Machine-learning estimates for materials that may not exist

According to ML-r2SCAN+rVV10 shifted to the HSE06 gap, ordered Na0.5Li0.5Br (space group #122) has a birefringence at 589 nm of 0.0038.
According to ML-r2SCAN shifted to the HSE06 gap, Cs2Sc2Cd2AgSbF18 (space group C2/c) has a birefringence at 589 nm of 0.0104.